Estimated by a model fitted to DFT

- silicon, Ti_Si substitution paired with interstitial Si: estimated HSE06 (remark: shallow levels aren't counted) transition level below conduction band (0/-1) 0.01 eV